Surrogate-model predictions

surrogate HSE06 run on 4H-SiC, Re_Si-Fe_i pair (remark: shallow levels aren't counted) finished: transition level below conduction band (+2/+1) = 2.27 eV
ML-estimated HSE06 run on silicon, interstitial Cu paired with Te substituting for Si at nearest-neighbour distance (remark: shallow levels aren't counted) finished: distance of the +3/+2 level below the conduction band = 0.99 eV
ML-predicted HSE06 run on monoclinic HfO2, P on O's site next to Sr on Hf's site (remark: shallow levels aren't counted) finished: depth of the -1/-3 level below the CBM = 2.45 eV
ML-predicted HSE06 run on beta-Ga2O3, first-neighbour pair formed by a single Zr atom replacing Ga and an extra Be atom between lattice sites (remark: shallow levels aren't counted) finished: E_C − ε(+3/+1) = 0.58 eV
surrogate HSE06 run on α-quartz SiO2 in P3221, Al on the Si sublattice and interstitial N side by side (remark: shallow levels aren't counted) finished: depth of the +2/+1 level below the CBM = 7.4 eV